{"compound": "ZnGeAs2", "space_group": "I-42d", "system": "Fe on Zn's site", "method": "ML-DFT-HSE06", "remark": "further charges may be stable", "donor ionization energy (+/0) [eV]": 0.97}
{"compound": "TiIr4Zn2Ga", "space_group": "P4/mmm", "method": "ML-DFT-r2SCAN", "resistivity scaling figure of merit ρλ for the best axis [×10⁻¹⁶ Ω m²]": 17.4}
{"compound": "SrPtIn6", "space_group": "P4/mmm, tetragonal", "method": "ML-DFT-r2SCAN", "ratio of absorption cross-section to particle volume for a small sphere suspended in water at wavelengths of 400 to 700 nm [μm²/μm³]": 12.9}
{"compound": "La4GaNi3Pd8Pb4", "space_group": "C2/m", "method": "ML-DFT-r2SCAN", "reflectance dip wavelength [nm]": 472}
{"compound": "ScHf2ZnN", "space_group": "P4/mmm", "method": "ML-DFT-r2SCAN", "reflectance dip wavelength [nm]": 633}
{"compound": "Ag2Sb3Te3Se2", "space_group": "I4/mmm", "method": "ML-r2SCAN+rVV10", "vF,rms [×10⁵ m/s]": 9.3}
{"compound": "Cu2MnSnTeS3", "space_group": "Cm, monoclinic", "method": "ML-r2SCAN+rVV10", "cohesion energy calculated with SO coupling [eV atom⁻¹]": 3.74}
{"compound": "YCaHgS3", "space_group": "Pnma, orthorhombic", "method": "ML-r2SCAN shifted to the HSE06 gap", "photovoltaic efficiency limit of a 0.5 μm film from direct optical transitions [%]": 18.6}